A fitted model's guesses

CuPdTe2 in P-3m1, (02-21) surface by ML-PBEsol => electron work function 4.85 eV
NbC on In2AsP(110) by ML-r2SCAN => γ_int 0.77 J/m^2
melt-quenched amorphous GeO2-HfO2-ZnO (molar ratio 46:32:22) by ML-r2SCAN (remark: a learned potential made the glass) => static relative permittivity 12.2
melt-quenched amorphous Si0.54Y0.42Hf0.04O1.24N0.37 by ML-r2SCAN (remark: a learned potential made the glass) => energy of formation (E_form) -2.85 eV atom⁻¹
TiAl (101)/YF3 (111) interface by ML-r2SCAN+rVV10 with HSE06 band edges => φBn 3.29 eV
Si4B8Mo2As12Os in P21, temperature: 300 by ML-r2SCAN => isotropic average of the lattice thermal conductivity tensor at 300 K without isotopic disorder (phonon Boltzmann equation, r2SCAN meta-GGA) 48 W/m-K
BaNa2O2 in I-42d, neutral V_O, O-rich chemical potentials by ML-PBEsol => E_f 5.35 eV
Si in I41/amd, dilute S solute by ML-r2SCAN => solution energy relative to the elemental solute 0.10 eV
NiPd3Nb2 in R-3m by ML-r2SCAN => formation enthalpy -0.21 eV atom⁻¹
CuRb3Si4 in Pmmn, V_Cu, in the growth regime where the defect forms most readily by ML-r2SCAN with HSE06 band edges (remark: further charges may be stable) => ΔHf (EF = E_VBM + Eg/2) 0.89 eV
Th2Ga2Fe4Co3Os in Pbam by ML-r2SCAN => plasma energy 2.31 eV
GdSi2 contact on AlN (0001) by ML-r2SCAN with HSE06 band edges (remark: this method failed a lab check; 4f levels left out) => φBn 2.10 eV
Mg3La contact on Si (111) by ML-r2SCAN => γ_int -0.03 J/m^2
(20-21)-oriented PdZrHf6 surface in P-6m2 by ML-r2SCAN => surface energy σ 1.94 J/m^2
Si0.21875Ge0.78125/Si0.15625Ge0.84375 on Si0.75Ge0.25(001) by ML-HSE06+SOC (remark: this method failed a lab check) => valence band offset of Si0.21875Ge0.78125 with respect to Si0.15625Ge0.84375 -0.07 eV
Sc4C2As in Cmcm by ML-PBEsol => rigidity modulus 80 GPa
amorphous SiO2–HfO2 dielectric stack incorporating a layer of Sm–Sn–O with cation fractions of 75% Sm and 25% Sn by ML-r2SCAN (remark: a learned potential made the glass; this method failed a lab check; the HfO2 is largely crystalline) => ΔVt -0.395 V
film of hexagonal LiPd (0001) on orthorhombic LiB3O5 (100) by ML-r2SCAN+rVV10 with HSE06 band edges (remark: this method failed a lab check) => φBn 2.53 eV
Zn2IrSr2 in C2/m by ML-r2SCAN => plasma energy 2.85 eV
InKGeSe3 in P2_1/m by ML-r2SCAN+rVV10 => effective mass of electrons 0.37 m0
K2CS3 in C2/c by ML-r2SCAN => bulk elastic modulus 16.3 GPa
Ta15Fe4Ni6B20Mo5 in I-4m2 by ML-r2SCAN => formation enthalpy -0.66 eV atom⁻¹
interface of Ba0.5Sr0.5HfO3 with BaGeO3 (substrate: KTaO3(001)) by an ML model of a dielectric-dependent hybrid+SOC (remark: this method failed a lab check) => valence band offset of Ba0.5Sr0.5HfO3 with respect to BaGeO3 -0.52 eV
VIr on CdS(10-10) by ML-r2SCAN => γ_int 1.13 J/m^2